Estimates, from a fitted model

Columns: ML-estimated bulk modulus [GPa]; ML-estimated enthalpy of formation ΔH_f [eV per atom]; ML-estimated Young's modulus [GPa]
Eu2F10Zn3 74 -3.28 76
Ca3Hf2O7 142 -3.66 203
Sr2.8Ca0.2WTaO8.5 114 -3.07 160
Hf1.8Ni0.2C0.985 175 -0.85 241
InAs3O9 51 -1.51 81
FeSiS3 41.6 -0.76 61
HoMoWO6 163 -2.66 190
Cs4Rb2GeBr8 11.4 -1.76 14.9